Surrogate-model predictions

Q: What does surrogate r²SCAN+rVV10 give for AgMg(110) on HfO2(110) (polar orthorhombic hafnia structure) (remark: this method failed a lab check: a work of adhesion's change between two substrates)?
A: The work of separation (WoS) is 1.43 J/m².